Estimates for ideal, clean interfaces

| crystal | theory | remark | separation work [J/m2] |
|---|---|---|---|
| tetragonal Sr2TiO4(001)/rock-salt KH(110) | ML-r2SCAN+rVV10 | - | 0.49 |
| trigonal ZrTe2(0001)/orthorhombic CsCuO(100) | ML-r2SCAN+rVV10 | this method failed a lab check: work of separation | 0.47 |